| Compound | Space group | Method | Estimated band gap [eV] |
|---|---|---|---|
| Y5B2 | P-6m2 | ML-DFT (r2SCAN) | 0.00 |
| SiSn3PbW | C2/m | ML-DFT (r2SCAN) | 0.00 |